{"formula": "RhSbSe", "sg": "P213", "case": "N on Se's site, in the growth that favours it most", "xc": "ML-r2SCAN with HSE06 band edges", "remark": "further charges may be stable", "formation energy with Fermi level in mid gap [eV]": 3.83}
{"formula": "Mn2FePd4", "sg": "I41/amd", "xc": "ML-r2SCAN+U", "bulk modulus [GPa]": 150}
{"formula": "In₀.₁₂₅Al₀.₅₆₂₅Ga₀.₃₁₂₅N/Zn₀.₆₂₅Mg₀.₃₇₅O heterostructure, coherently strained to (0001)-oriented Mg₀.₁₈₇₅Zn₀.₈₁₂₅O", "xc": "ML-HSE06 with spin–orbit coupling", "remark": "this method failed a lab check", "hole barrier from the first layer into the second [eV]": 0.07}
{"formula": "a-SiO₂/a-HfO₂ (oxide layer: 50% Ac + 50% Nb)", "xc": "ML-r2SCAN", "remark": "a learned potential made the glass; this method failed a lab check; the HfO2 is largely crystalline", "threshold shift [V]": -0.388}
{"formula": "ordered Cu₄Si₀.₇₅Ge₂.₂₅Ru₂", "sg": "P6mm", "xc": "ML-r2SCAN", "predicted band gap [eV]": 0.00}
{"formula": "body-centered cubic Mo(110) on top of rhombohedral RbNdS₂(0001)", "xc": "ML-r2SCAN+rVV10 with HSE06 band edges", "remark": "this method failed a lab check; 4f levels left out", "electron barrier [eV]": 2.79}
{"formula": "GaSb₀.₇₅As₀.₂₅/In₀.₅₆₂₅Al₀.₁₂₅Ga₀.₃₁₂₅As heterostructure, coherently strained to (110)-oriented GaSb", "xc": "ML-HSE06 with spin–orbit coupling", "remark": "this method failed a lab check", "hole barrier from the first layer into the second [eV]": 0.48}
{"formula": "SiAs₄S₄", "sg": "I4̄", "xc": "ML-r2SCAN+rVV10", "bulk modulus [GPa]": 19.7}
{"formula": "HgO_x-inserted amorphous SiO₂/HfO₂ at a cation dose of 3.6×10¹⁴ cm⁻²", "xc": "ML-r2SCAN", "remark": "a learned potential made the glass; this method failed a lab check; the HfO2 is largely crystalline", "threshold shift [V]": -0.661}
{"formula": "CaGe on BP(110)", "xc": "ML-r2SCAN", "interface energy [J/m²]": 0.90}
{"formula": "GaCoF₅", "sg": "C2/c", "xc": "ML-HSE06", "predicted band gap [eV]": 4.96}
{"formula": "AlAuTe₂", "sg": "I4̄2d", "case": "(110) slab", "xc": "ML-r2SCAN+rVV10", "ionization energy [eV]": 5.29}
{"formula": "Al0.3125Ga0.6875As0.75P0.25/Al0.1875Ga0.8125As0.75P0.25 on GaAs(001)", "xc": "ML-HSE06 with spin–orbit coupling", "remark": "this method failed a lab check", "hole barrier from the first layer into the second [eV]": -0.07}
{"formula": "Al(111)/ML SnSe junction", "xc": "ML-r2SCAN+rVV10", "unrelaxed work of separation [J/m²]": 0.61}
{"formula": "amorphous La80Hf10Ta10 oxide", "xc": "ML-r2SCAN+rVV10", "remark": "a learned potential made the glass", "density [g/cm³]": 6.79}
{"formula": "Th₅Cr₂Ni₂N₉", "sg": "Immm", "case": "(101) slab", "xc": "ML-r2SCAN+rVV10", "surface energy [J/m²]": 1.95}
{"formula": "C₁₅H₁₉NO₃S", "sg": "P1̄", "xc": "ML-r2SCAN, quasi-harmonic to first order", "mean linear thermal expansion at 300 K by r2SCAN [10⁻⁶/K]": 24.0}
{"formula": "1T-TaSe₂/ML ZrSe₂ junction", "xc": "ML-r2SCAN+rVV10 with HSE06 band edges", "remark": "this method failed a lab check", "electron barrier [eV]": 0.26}
{"formula": "TaTiBiO₆", "sg": "P312", "xc": "ML-r2SCAN", "electronic permittivity": 5.75}
{"formula": "Ca3Cd3CuBi9", "sg": "P-3m1", "xc": "ML-r2SCAN+rVV10", "plasma frequency [eV]": 4.34}
{"formula": "a-SiO₂-Y₂O₃ (molar ratio 71:29)", "xc": "ML-r2SCAN+rVV10", "remark": "a learned potential made the glass", "density [g/cm³]": 3.76}
{"formula": "K2In2Te3SeO12", "sg": "Pnma", "xc": "ML-r2SCAN", "remark": "without LO-TO splitting", "highest zone-center phonon [cm⁻¹]": 864}
{"formula": "a-HfO₂-WO₃-SiO₂-GeO₂ (molar ratio 37:29:22:12)", "xc": "ML-r2SCAN with HSE06's shift", "remark": "a learned potential made the glass; this method failed a lab check", "predicted Tauc gap [eV]": 4.40}
{"formula": "CsGeSbTe3", "sg": "P-6m2", "xc": "ML-HSE06", "predicted band gap [eV]": 0.81}